ML estimates for known or invented materials

When Fe2MoP (space group P4/mmm) is calculated with ML-DFT-r2SCAN, the reflectance at a wavelength of 650 nm is 59 %. We ran ML-DFT-r2SCAN on Ti2Mo3Si4 (space group P2_1/c) and found that its reflectance at a wavelength of 650 nm is 53 %. We ran ML-DFT-r2SCAN on CaMnCoP2 (space group I-4m2) and found that its reflectance at a wavelength of 650 nm is 47 %. We ran ML-DFT-r2SCAN on ordered Hf0.5Ti0.5Si (space group Pmc2_1) and found that its reflectance at a wavelength of 650 nm is 52 %. When SrLiBGe2 (space group I-4m2) is calculated with ML-DFT-r2SCAN, the reflectance at a wavelength of 650 nm is 42 %. We ran ML-DFT-r2SCAN on NbNi5Si2 (space group I4/mmm) and found that its reflectance at a wavelength of 650 nm is 60 %. When TiPd15Sn4 (space group P4/mmm) is calculated with ML-DFT-r2SCAN, the reflectance at a wavelength of 650 nm is 67 %. We ran ML-DFT-r2SCAN on Ti3Nb2Sc6 (space group I4/mmm) and found that its reflectance at a wavelength of 650 nm is 57 %. When Cr9CoB6 (space group I4/m) is calculated with ML-DFT-r2SCAN, the reflectance at a wavelength of 650 nm is 58 %. We ran ML-DFT-r2SCAN on Hf6Si3O2Y (space group C2/m) and found that its reflectance at a wavelength of 650 nm is 49 %. We ran ML-DFT-r2SCAN on Sr5Au6 (space group Cmmm) and found that its reflectance at a wavelength of 650 nm is 46 %. When Ce2NiSn (space group P2_1/m) is calculated with ML-DFT-r2SCAN, the reflectance at a wavelength of 650 nm is 50 %. When ZrTa2Pd5 (space group Pbam) is calculated with ML-DFT-r2SCAN, the reflectance at a wavelength of 650 nm is 54 %. We ran ML-DFT-r2SCAN on Zr2CuMn (space group P4mm) and found that its reflectance at a wavelength of 650 nm is 59 %. We ran ML-DFT-r2SCAN on CaIr (space group Pm-3m) and found that its reflectance at a wavelength of 650 nm is 72 %. We ran ML-DFT-r2SCAN on SrPtCuGa2 (space group P4/nmm) and found that its reflectance at a wavelength of 650 nm is 69 %.